Calculated results with some random noise added

## α-Al2O3 [R-3c], C_Al-Zr_Al complex
approximate HSE06 results
remark: C_Al–Zr_Al(0) has rearranged away from the named sites
neutral complex dissociation energy: 3.29 eV

## InGaZnO4 [P2/m], nearest-neighbor pair of N in place of one O atom and a Ga atom occupying a Zn site, an ordered alloy
approximate HSE06 results
remark: Ga_Zn–N_O(+4) may not be converged
position of the +4/+1 level above the VBM: 0.44 eV

## β-Ga2O3, C in place of one O atom beside Be on the Ga site
approximate HSE06 results
transition level above valence band (+1/-1): 2.65 eV

## rhombohedral LaAlO3, vacancy of Al next to interstitial H
approximate HSE06 results
remark: the host may rearrange around v_Al–H_i(0)
E(0/-2) − E_VBM: 0.87 eV

## monoclinic HfO2, substitutional Sn on the Hf sublattice next to a Sn_Hf substitution
approximate HSE06 results
energy of the 0/-2 transition below the conduction band bottom: 1.01 eV

## wurtzite AlN, O on N's site next to interstitial H
approximate HSE06 results
binding energy (positive if they attract) (O_N(+1) + H_i(+1) → O_N–H_i(+2)): -0.96 eV

## zinc-blende CdTe, nearest-neighbor pair of a vacant Cd site and Na substituting for Cd
approximate HSE06 results
binding energy (positive if they attract) (between neutral defects): 0.65 eV

## rock-salt MgO, substitutional Ti on the Mg sublattice paired with the Mg vacancy
approximate HSE06 results
E_B (neutral): 8.47 eV

## diamond-cubic Ge, Al_Ge-Bi_Ge complex
approximate HSE06 results
binding energy for E_F pinned at mid-gap: 0.8 eV

## β-Si3N4, first-neighbour pair formed by one Hf atom in place of a host Si atom and the Si_N substitutional defect
approximate HSE06 results
remark: some electrons of Hf_Si–Si_N(-3) may be the host's own
energy of the -2/-3 transition below the conduction band bottom: 1.04 eV

## monoclinic ZrO2 [P21/c], La on Zr's site next to a vacancy of O
approximate HSE06 results
transition level above valence band (+2/+1): 0.39 eV

## SiGe [F-43m], Zr migration by the interstitial mechanism, ordered zinc-blende, charge +1, unpaired electrons: 3
approximate r2SCAN results
remark: If the spin changes on the way, to 1 unpaired electrons, the barrier in r2SCAN could be as low as 1.99 eV; If the spin changes on the way, to 1 unpaired electrons, the barrier in HSE06 could be as low as 2.05 eV
long-range migration barrier (in all three dimensions): 2.06 eV

## C [Fd-3m], interstitial Fe atom in charge state 0, diamond-cubic, unpaired electrons: 2
approximate r2SCAN results
long-range migration barrier (in all three dimensions): 1.05 eV

## 2H-WSe2, W vacancy
approximate HSE06 results
transition level below conduction band (-2/-3): 0.66 eV

## bixbyite Y2O3, Al_Y substitution paired with fluorine in place of one oxygen atom
approximate HSE06 results
+2/+1 ionization level above the VBM: 1.1 eV

## A-La2O3, 1NN complex of one N atom in place of a host O atom with Sr occupying one La site
approximate HSE06 results
ε(-1/-2) − E_V: 2.08 eV

## Si2N2O [Cmc21], single O atom replacing N directly beside the Al_Si substitutional defect
approximate HSE06 results
binding energy (positive if they attract) (Al_Si(0) + O_N(+1) → Al_Si–O_N(+1)): 0.6 eV

## zinc-blende GaAs [F-43m], As on Ga's site next to a vacancy of Ga
approximate HSE06 results
remark: As_Ga–v_Ga can rearrange into a lower defect; v_Ga can rearrange into a lower defect
binding energy, neutral complex from neutral partners: 2.03 eV

## Si-I, Ga on Si's site next to Ga on Si's site
approximate HSE06 results
fixed-charge binding energy for Ga_Si(-1) + Ga_Si(-1) + 2 h⁺ → Ga_Si–Ga_Si(0): 0.87 eV

## α-SnO, Y at a Sn site paired with substitutional Y on the Sn sublattice
approximate HSE06 results
reaction energy gain for Y_Sn(+1) + Y_Sn(+1) + 2 e⁻ → Y_Sn–Y_Sn(0): 0.56 eV

## HfZrO4 [Pc], F_O-La_Hf complex, an ordered alloy
approximate HSE06 results
0/-1 thermodynamic level (from VBM): 5.22 eV

## α-quartz SiO2, nearest-neighbor pair of zirconium at a silicon site and zirconium substituting for silicon
approximate HSE06 results
fixed-charge binding energy (q = +1): 0.42 eV

## TiO2 [P42/mnm], interstitial indium diffusion, rutile, charge +3
approximate r2SCAN results
remark: In r2SCAN a form with the displaced host atom further from the guest, or the host further rearranged, lies up to 0.5 eV below the lowest compact form
long-range migration barrier (in all three dimensions): 0.65 eV

## bulk 2H-WS2, Ta on W's site next to interstitial H
approximate HSE06 results
charge-neutral pair binding energy: 2.01 eV